Approximate values: calculated results with some random noise added.

The barrier height ΦBn that approximate r2SCAN+rVV10 with HSE06 band edges assigns to Zn(0001) on Sc2Si2O7(110) (thortveitite structure) is 1.68 eV.
Question: For Fm-3m TaC(100) on F-43m CdSe(100) (remark: this method failed a lab check: a barrier's change between two metals on one substrate), what is the barrier height ΦBn in approximate r2SCAN+rVV10 with HSE06 band edges? Answer: about -0.13 eV.
The value we adopt for the approximate r2SCAN with HSE06 band edges barrier height ΦBn of MgB2 on top of 3C-SiC(001) (remark: this method failed its lab check) is about 0.46 eV.
The approximate r2SCAN with HSE06 band edges functional places the barrier height ΦBn for RhTe on 6H-SiC(000-1) (remark: this method failed its lab check) at 1.63 eV.
Evaluating the barrier height ΦBn for Sn(100) deposited on antifluorite-type Li2O(111) with approximate r2SCAN+rVV10 with HSE06 band edges gives about 5.55 eV.
